According to ML-HSE06, a (001)-oriented surface of Mg2ZnF6 [Cmce, orthorhombic] (from the bulk band edges) has an ionization energy of 10.37 eV.